calcium aluminum phosphide Ca₃AlP₃ [Pnma]; ML-DFT-r2SCAN; density: 2.5 g cm⁻³
lithium silver germanide Li₂Ag₂Ge [R3̄m]; ML-DFT-r2SCAN; density: 6.4 g cm⁻³